P63/mmc strontium(10-10)/Pnma molybdenum digermanide (001) junction / ML-r2SCAN+rVV10 / Φ(film) − Φ(substrate): -1.93 eV
Ta2NbNi (P4/mmm) / ML-r2SCAN / imaginary relative permittivity (2nk) at 633 nm: 26.3
Y2Cu3Zn5 (P-4m2) / ML-r2SCAN / lowest volume plasmon energy Ep: 12.9 eV
Ca4La2Mn4Si3Sb3 (C2/m) / ML-r2SCAN / R(550 nm): 42.8 %
Sc6RuAl (I4/mmm) / ML-r2SCAN / CIELAB lightness L*: 74.3
Ti4CoRuPb (Imma) / ML-r2SCAN / site magnetic moment (max.): 1.29 Bohr magnetons
In3SnF9 (Cc) / ML-r2SCAN / estimated smallest direct band-gap energy Eg,dir: 2.55 eV
Ba2MnTiO6 (Fm-3m), (110) surface / ML-r2SCAN+U / estimated electronic band gap of the surface: 1.14 eV
Rb2Ga2Si3O10 (Fdd2), at 300 K / ML-r2SCAN / median group speed of heat-conducting phonon modes: 1.70 km/s
ZrFe6Cu16Pd (Cmmm) / ML-r2SCAN / Re(ε) at 633 nm: -7.3
FrLaMnS3 (Cmcm) / ML-r2SCAN+rVV10 / spacing between the uppermost valence band and the next one of like spin: 0.000 eV
CoRh3Mg4 (P4/mmm) / ML-r2SCAN / bulk-to-shear modulus ratio: 1.81
PdPtZn (P3m1) / ML-r2SCAN / magnetization M: 0.000 μ_B/atom
Ba3PtAl3Ge2 (P-62m), neutral vacancy on the aluminum sublattice (VAl) / ML-r2SCAN / vacancy-induced Δμ_tot: 0.001 Bohr magnetons
Th6Ru2Ag (Immm) / ML-r2SCAN / ε2 at 3 eV excluding the intraband (Drude) term: 13.6
Pt5AlP (P4/mmm) / ML-r2SCAN / T_vis of a 10 nm film: 12.9 %